| compound | space group | system | theory | remark | result |
|---|---|---|---|---|---|
| Ca2Cu4SiSb3 | P-4m2 | - | ML-DFT-r2SCAN | - | plasma energy ħω_p 3.9 eV |
| a-Ge0.6Lu0.4O1.8 on a ML MoTe2 substrate | - | - | ML-r²SCAN with hybrid band edges | a learned potential made the glass; this method failed a lab check | electron barrier height 0.7 eV |
| Ga7Nb8O32Sc | Cm | - | ML-DFT-r2SCAN | - | ion-clamped dielectric constant 4.3 |
| Hf2P5Ti2Zr (112) | I4/mmm | - | ML-DFT-r2SCAN | - | E_surf 1.3 J m⁻² |
| Ba2WF7 | C2/c | - | ML-DFT-HSE06 | - | estimated band gap 3.5 eV |
| Mg3TiO4 | Pm-3m | (310) surface | ML-DFT-r2SCAN | - | E_surf 1.3 J m⁻² |
| amorphous Ti24Se59S17 | - | - | ML-r²SCAN with HSE06's shift | a learned potential made the glass; this method failed a lab check | estimated optical gap E_opt from Tauc extrapolation 1.5 eV |
| Ba3Zn7Sn2Ge2 | Imm2 | - | ML-DFT-r2SCAN | - | plasma energy ħω_p 3.0 eV |
| Be36C28Mg2V9 | P4/mmm | - | ML-DFT-r2SCAN | - | bulk modulus B0 214 GPa |
| Ra3Sr3Mn6In2P10 | P-1 | - | ML-HSEsol | without LO-TO splitting | maximum zone-center phonon frequency (no LO-TO splitting) 354 1/cm |
| amorphous Si69B20Ba6Ge5 oxide | - | - | ML-r²SCAN with HSE06's shift | a learned potential made the glass; this method failed a lab check | estimated optical gap E_opt from Tauc extrapolation 6.6 eV |
| Al2O3–Nb2O5 glass (57 mol% Al2O3, 43 mol% Nb2O5) | - | - | ML-r²SCAN with HSE06's shift | a learned potential made the glass; this method failed a lab check | estimated optical gap E_opt from Tauc extrapolation 4.4 eV |
| LaYO3/LaScO3 on KTaO3(001) | - | - | an ML model of a dielectric-dependent hybrid+SOC | this method failed a lab check | barrier height for electrons going from the first layer to the second layer -0.6 eV |
| SrTeWO | Pmmn | - | ML-r²SCAN+rVV10 | - | heat of formation -1.7 eV atom⁻¹ |
| CdGa35O36 | P3m1 | neutral V_{O} center, O-rich chemical potentials | ML-DFT-r2SCAN | - | formation energy E_f 3.6 eV |
| H9LaYb3 (0001) | P3m1 | - | ML-DFT-PBEsol | - | E_surf 0.7 J m⁻² |
| KSc3F10 | Pmma | - | ML-DFT-r2SCAN | - | estimated band gap 6.4 eV |
| CdLa2O6Pt (112) | P2_1/c | from the bulk band edges | ML-DFT-r2SCAN | - | IP 5.3 eV |
| Na2TcICl5 | I4mm | - | ML-r²SCAN+rVV10 | - | effective hole mass 1.9 m_e |
| film of NiAl(110) on ZnO(11−20) (wurtzite type) | - | - | ML-r²SCAN+rVV10 with HSE06 band edges | - | ΦBn -0.1 eV |
| N4TiY5 (10-1) | C2/m | - | ML-DFT-PBEsol | - | vacuum work function 2.7 eV |
| InPrSe3 | P2_1/m | - | ML-r²SCAN+rVV10 | - | heat of formation -1.4 eV atom⁻¹ |
| Cr6FeMn5N12 | P2/m | - | ML-DFT-r2SCAN | - | plasma energy ħω_p 2.0 eV |
| Si28Te54S18 glass (at.%) | - | - | ML-r²SCAN+rVV10 | a learned potential made the glass | ρ 4.0 g/cm3 |
| TlV on amorphous Al2O3 with 4.5 O/nm² between them | - | - | ML-DFT-r2SCAN | a learned potential made the glass; this method failed a lab check | effective workfunction Φ_eff 4.5 eV |
| Y3Zn4P4 | Immm | (114) surface | ML-DFT-r2SCAN | - | vacuum work function 3.7 eV |
| GeN4Y4 (001) | I4/m | - | ML-r²SCAN+rVV10 | - | vacuum work function 2.9 eV |
| Cu2HgIn2S5 | Cm | at 300 K | ML-DFT-r2SCAN | - | phonon thermal conductivity of the isotopically pure crystal 1.7 W m-1 K-1 |
| interface between Ho and AlGaN2(000-1) | - | - | ML-r²SCAN with HSE06 band edges | this method failed a lab check; 4f levels left out | ΦBn 1.5 eV |
| AlHf7N2 (111) | Fm-3m | - | ML-DFT-r2SCAN | - | E_surf 1.9 J m⁻² |
| Fe(110)/ML MoSe2 contact | - | - | ML-r²SCAN+rVV10 | - | unrelaxed separation energy per unit area 1.4 J m⁻² |
| amorphous B39Y39Si22 oxide | - | - | ML-r²SCAN+rVV10 | a learned potential made the glass | formation energy per atom -3.2 eV atom⁻¹ |